Neural-network predictions for known or invented materials (not first-principles results)

* amorphous As43Hf10Sb47: ML-r2SCAN (remark: a learned potential made the glass) low-frequency dielectric constant 29.2
* a-TeTiOx (Te:Ti = 51:49): ML-r2SCAN (remark: a learned potential made the glass) low-frequency dielectric constant 24.6